# Properties predicted by machine learning for real and hypothetical materials

With ML-r²SCAN, we obtain for tetragonal Ce₆Cd₄Co₂₁Pd₄₈ [P4/nmm, no. 129] a phonon-limited resistivity at 300 K of 23.5 μΩ cm. With ML-r²SCAN, we obtain for a (112)-oriented tetragonal CuPd₂P₂ surface [I4/mmm, no. 139] an adsorption energy of CO by r2SCAN of -0.80 eV. With ML-HSE06, we obtain for cubic Ba₂UVS₆ [Fm-3m, no. 225] a predicted band gap of 0.86 eV. With ML-r²SCAN, we obtain for a Pd₃Sn/gallium antimonide (100) Schottky junction an interface energy of 0.27 J/m². With ML-r²SCAN, we obtain for tetragonal KBiHf₂O₆ [I4mm, no. 107] a formation energy of -2.84 eV per atom. Calculations on the point defect Va_Y in triclinic YPW₄Se₈S₄ [P-1, no. 2] (in the growth limit that most favours this defect) with ML-r2SCAN+rVV10 with HSE06 band edges (remark: further charges may be stable) yield a formation energy with Fermi level in mid gap of 1.82 eV. Calculations on non-crystalline Si₁₄.₇Ti₁₄.₇Mg₁₀.₃O₄₂.₈N₁₇.₅ with ML-HSE06 (remark: a learned potential made the glass) yield a predicted gap with tail states of 3.19 eV. Calculations on tetragonal MoGeTe [P4/nmm, no. 129] with ML-rev-vdW-DF2 yield a formation energy of -0.12 eV per atom. With ML-r²SCAN, we obtain for Ni3CoS8 [P-3m1] a formation energy of -0.39 eV per atom. With ML-r2SCAN with HSE06's shift, we obtain for amorphous Sn51Al49 oxide (remark: a learned potential made the glass; this method failed a lab check) a predicted Tauc gap of 3.08 eV. Calculations on the 1L-WSSe (Se side down)/rhodium(111) interface with ML-r2SCAN+rVV10 with HSE06 band edges (remark: this method failed a lab check) yield an electron barrier of 1.14 eV. Calculations on the 1L-GaTe/titanium disulfide interface with ML-r2SCAN+rVV10 with HSE06 band edges (remark: this method failed a lab check) yield an electron barrier of 1.81 eV.